Estimated by a model fitted to DFT

When CuMnAs(001)/Mg(10-10) is calculated with ML-r²SCAN+rVV10, the ideal work of separation is 2.33 J/m^2.
When PaN(100)/AgSbF6(100) is calculated with ML-r²SCAN+rVV10 (remark: this method failed a lab check: work of separation), the ideal work of separation is 5.58 J/m^2.
We ran ML-r²SCAN+rVV10 on Ta2Si(211)/CaTe(100) (remark: this method failed a lab check: work of separation) and found that its ideal work of separation is 1.12 J/m^2.
When P4/nmm PaAs2(001) on Fd-3m LaPt2(100) is calculated with ML-r²SCAN+rVV10, the ideal work of separation is 2.2 J/m^2.
We ran ML-r²SCAN+rVV10 on SnF4(001)/PtP2(100) and found that its ideal work of separation is 0.67 J/m^2.
We ran ML-r²SCAN+rVV10 on P4/mmm TiAl(001) on Fm-3m HoS(100) and found that its ideal work of separation is 2.47 J/m^2.
When Pd(111) on MoSi2(001) (molybdenum disilicide structure) is calculated with ML-r²SCAN+rVV10 (remark: this method has passed no lab check, and failed one on pairs that react), the ideal work of separation is 4.87 J/m^2.
We ran ML-r²SCAN+rVV10 on Si2CN4(100)/SrCl2(111) and found that its ideal work of separation is 0.56 J/m^2.
When Sr2NI(0001)/MoSe2(0001) is calculated with ML-r²SCAN+rVV10, the ideal work of separation is 0.19 J/m^2.
We ran ML-r²SCAN+rVV10 on PbI2(0001) [4H polytype]/CaS(100) and found that its ideal work of separation is 0.25 J/m^2.
When CoAl(110)/CaZrO3(010) is calculated with ML-r²SCAN+rVV10 (remark: this method failed a lab check: work of separation), the ideal work of separation is 1.36 J/m^2.
When Ti-terminated CaTiO3(010) (orthorhombic perovskite structure) with a Li(110) overlayer is calculated with ML-r²SCAN+rVV10 (remark: this method failed a lab check: a work of adhesion's change between two substrates), the ideal work of separation is 1.91 J/m^2.
When TbZn(110)/V6Si5(010) is calculated with ML-r²SCAN+rVV10, the ideal work of separation is 3.08 J/m^2.
We ran ML-r²SCAN+rVV10 on Cs(100)/CsN3(112) (remark: this method failed a lab check: work of separation) and found that its ideal work of separation is 0.39 J/m^2.
We ran ML-r²SCAN+rVV10 on Cu2CdSiTe4(103)/AgScO2(0001) and found that its ideal work of separation is 1.17 J/m^2.
We ran ML-r²SCAN+rVV10 on HfO2(210) (polar orthorhombic hafnia structure) with an Au(111) overlayer (remark: this method failed a lab check: a work of adhesion's change between two substrates) and found that its ideal work of separation is 0.88 J/m^2.
When Ni(001) on NiGe(210) (MnP structure) is calculated with ML-r²SCAN+rVV10 (remark: this method has passed no lab check, and failed one on pairs that react), the ideal work of separation is 3.32 J/m^2.
When TiNiSn(100)/CoAl2O4(100) is calculated with ML-r²SCAN+rVV10, the ideal work of separation is 2.79 J/m^2.
We ran ML-r²SCAN+rVV10 on Ag(001) on Ta2C(01−11) (anti-CdI2 structure) (remark: this method has passed no lab check, and failed one on pairs that react) and found that its ideal work of separation is 2.58 J/m^2.
We ran ML-r²SCAN+rVV10 on Pt2Si(100)/FeSi2(110) (remark: this method failed a lab check: work of separation) and found that its ideal work of separation is 3.1 J/m^2.
When TiAl(101)/LaRu2(110) is calculated with ML-r²SCAN+rVV10, the ideal work of separation is 3.73 J/m^2.
When Ta(100)/Mn2Au(001) is calculated with ML-r²SCAN+rVV10, the ideal work of separation is 4.66 J/m^2.
We ran ML-r²SCAN+rVV10 on P-3m1 AgScSe2(10-10) on F-43m ZnS(111)A and found that its ideal work of separation is 1.08 J/m^2.
When NiSi(011)/β-MoTe2(001) is calculated with ML-r²SCAN+rVV10, the ideal work of separation is 0.82 J/m^2.